Surrogate-model predictions

formula, symmetry, case, functional, remark, result
wurtzite zinc(II) oxide, P63mc, O–As defect pair (O_i–As_Zn), ML-estimated HSE06, -, binding energy of the complex (energy cost of separating the pair) for As_Zn[+2] + O_i[0] -> (As_Zn–O_i)[+2] 0.41 eV
monoclinic hafnium dioxide, P21/c, O–In defect pair (O_i–In_Hf), ML-HSE06, shallow levels aren't counted, (0/-1) charge transition level above the VBM 1.29 eV